formula, symmetry, theory, electron-phonon resistivity at 300 K [micro-ohm cm]
ScIr₂, I4/mmm, ML-r2SCAN meta-GGA, 17.2